Estimates, from a fitted model

Each compound, then its ML-estimated Debye temperature [K]
Dy2Ge2Mg6Ru3Ta2 is 297
Na₂IrB is 242
Y₃Br is 233
CaNiSi3 is 490
tetragonal SmErSeS₂ [No. 129] is 250
SrIn₂Au is 206
CsPt₂As₂ is 157
InRu3 is 284